These calculated values have been blurred a little, so none is exact

approximate HSE06 predicts that Mg on Hf's site next to Zr on Hf's site in monoclinic HfO2 has a binding energy, neutral complex from neutral partners of -0.54 eV.
approximate HSE06 gives a complex of F on the C site and the C vacancy in 4H-SiC a binding energy for all-neutral constituents of 2.07 eV.